# A fitted model's guesses

| formula | theory | remark | mean bond length [Å] |
|---|---|---|---|
| amorphous B<sub>27</sub>C<sub>32</sub>H<sub>41</sub> (at.%, ρ = 2.288 g/cm³) | ML-r2SCAN+rVV10 | a learned potential made the glass | 1.608 |
| amorphous Ba<sub>21</sub>Te<sub>79</sub> | ML-r2SCAN+rVV10 | a learned potential made the glass | 2.909 |
| amorphous 55Nb<sub>2</sub>O<sub>5</sub>·45SrO | ML-r2SCAN+rVV10 | a learned potential made the glass | 2.186 |
| amorphous 80.2HfO<sub>2</sub>·7Na<sub>2</sub>O·12.8MgO | ML-r2SCAN+rVV10 | a learned potential made the glass | 2.134 |
| amorphous Si82N18 oxynitride with 31% N | ML-r2SCAN+rVV10 | a learned potential made the glass | 1.686 |
| amorphous Sb22As37Se41 | ML-r2SCAN+rVV10 | a learned potential made the glass | 2.560 |
| amorphous Ti<sub>18</sub>Si<sub>27</sub>B<sub>55</sub> (ρ = 2.698 g/cm³) | ML-r2SCAN+rVV10 | a learned potential made the glass | 1.981 |
| amorphous 55B<sub>2</sub>O<sub>3</sub>·29.5SiO<sub>2</sub>·15.5GeO<sub>2</sub> | ML-r2SCAN+rVV10 | a learned potential made the glass | 1.472 |
| amorphous (HfO<sub>2</sub>)<sub>0.81</sub>(TiO<sub>2</sub>)<sub>0.19</sub> | ML-r2SCAN+rVV10 | a learned potential made the glass | 2.078 |
| amorphous Co<sub>44</sub>Ga<sub>30</sub>Ni<sub>12</sub>P<sub>14</sub> | ML-DFT-r2SCAN | a learned potential made the glass | 2.534 |
| amorphous 88SiO<sub>2</sub>·12SrO | ML-r2SCAN+rVV10 | a learned potential made the glass | 1.796 |
| amorphous 51.5La<sub>2</sub>O<sub>3</sub>·36.4BaO·6.1ZrO<sub>2</sub>·6.1TeO<sub>2</sub> | ML-r2SCAN+rVV10 | a learned potential made the glass | 2.488 |